Estimated by a model fitted to DFT

[estimated r²SCAN+rVV10] I4/mcm Ta2B(001) on P4/nmm SrHCl(001) (remark: this method failed a lab check: work of separation): work of separation (WoS) = 0.6 J/m2
[estimated r²SCAN+rVV10] I4/mcm Hf2Si(001) on Im-3m Na(100): work of separation (WoS) = 1.19 J/m2
[estimated r²SCAN+rVV10] P63/mcm Sc5Si3(10-10) on Cmcm TaB(010): work of separation (WoS) = 4.02 J/m2
[estimated r²SCAN+rVV10] I4/m Ti5Se4(100) on Fd-3m Ge(111) (remark: this method failed a lab check: work of separation): work of separation (WoS) = 1.03 J/m2
[estimated r²SCAN+rVV10] R-3m Ba2PCl(0001) on Pnnm InS(010): work of separation (WoS) = 0.64 J/m2
[estimated r²SCAN+rVV10] Pm-3m AuZn(110) on P4/mmm Sr2Nb5O9(001): work of separation (WoS) = 1.39 J/m2
[estimated r²SCAN+rVV10] F-43m AlAs(110) on I4/mmm SnF4(001): work of separation (WoS) = 0.88 J/m2
[estimated r²SCAN+rVV10] Pnma Cr3C2(100) on R-3m Bi4Se3(0001): work of separation (WoS) = 2.39 J/m2
[estimated r²SCAN+rVV10] Im-3m Cs(110) on P-31m Ta2N(10-10): work of separation (WoS) = 0.88 J/m2
[estimated r²SCAN+rVV10] I41/amd Sn(110) on Fm-3m Xe(100) (remark: this method failed a lab check: work of separation): work of separation (WoS) = 0.18 J/m2
[estimated r²SCAN+rVV10] interface between Ir(001) and AlF3(01−12) (remark: this method failed a lab check: a work of adhesion's change between two substrates): interfacial cleavage energy = 0.44 J/m2
[estimated r²SCAN+rVV10] Fm-3m Ag(111) on I41md NbP(103): work of separation (WoS) = 1.87 J/m2
[estimated r²SCAN+rVV10] Fm-3m YSe(100) on P42/mbc PdSe(001) (remark: this method failed a lab check: work of separation): work of separation (WoS) = 2.37 J/m2
[estimated r²SCAN+rVV10] Fm-3m DyH2(110) on Pm-3m ScAl3(110): work of separation (WoS) = 1.58 J/m2
[estimated r²SCAN+rVV10] P63/mmc Ti2GaN(0001) on Pm-3m LaZn(110): work of separation (WoS) = 2.91 J/m2
[estimated r²SCAN+rVV10] I41/amd Mo2N(001) on I4/mmm Sr4P2O(110) (remark: this method failed a lab check: work of separation): work of separation (WoS) = 0.92 J/m2